Estimates for ideal, clean interfaces

Formula  Theory  Remark  Work of separation [J/m²]
NbIr3(110) (Pm-3m)/CoSi2(110) (Fm-3m)  surrogate r2SCAN+rVV10  -  5.27
PbClF(001) (P4/nmm)/ScN(100) (Fm-3m)  surrogate r2SCAN+rVV10  -  0.41
Pt2Si(100) (I4/mmm)/TiB2(10-12) (P6/mmm)  surrogate r2SCAN+rVV10  -  3.76
Co(10-10) (P6_3/mmc)/LiNbO2(0001) (P6_3/mmc)  surrogate r2SCAN+rVV10  this method failed a lab check: work of separation  1.02
Pa(110) (I4/mmm)/LaVO4(010) (P2_1/c)  surrogate r2SCAN+rVV10  this method failed a lab check: work of separation  2.4
Ta5B6(010) (Cmmm)/BeAl2O4(010) (Pnma)  surrogate r2SCAN+rVV10  this method failed a lab check: work of separation  1.53
ScNi2(110) (Fd-3m)/Ti2N(110) (P4_2/mnm)  surrogate r2SCAN+rVV10  -  4.81
Cmcm TaB(010) on Pmc21 AlGaN2(010) [wurtzite (10-10)]  surrogate r2SCAN+rVV10  this method failed a lab check: work of separation  3.49
SnO2(110) (P4_2/mnm)/YPtSb(110) (F-43m)  surrogate r2SCAN+rVV10  -  2.01
Pt(111) (Fm-3m)/WS2(0001) (P6_3/mmc)  surrogate r2SCAN+rVV10  this method failed a lab check: work of separation  1
ZrMo2(110) (Fd-3m)/Nb2AlC(0001) (P6_3/mmc)  surrogate r2SCAN+rVV10  -  4.54
V-terminated SrVO3(001) (cubic perovskite type) covered by Pt(111)  surrogate r2SCAN+rVV10  this method has passed no lab check, and failed one on pairs that react  1.6